1. P3O(O2)3 (#193): ML-r2SCAN meta-GGA ΔHf -2.0 eV atom⁻¹
2. CsAgIn2Cl8 (#148): ML-r²SCAN+rVV10 B0 15 GPa